formula & symmetry & system & theory & remark & result \\
\hline
MgFe$_2$GeN$_4$ & I$\bar{4}$2m & N vacancy (V$_\text{N}$) & ML-DD-RSH-CAM & further charges may be stable & transition level ε(0/1-) measured from the VBM 2.68 eV \\
Ca$_2$ZrMoO$_4$(PO$_4$)$_2$ & I4$_1$/amd & (100) slab & ML-r2SCAN & - & VBM depth below vacuum 7.53 eV \\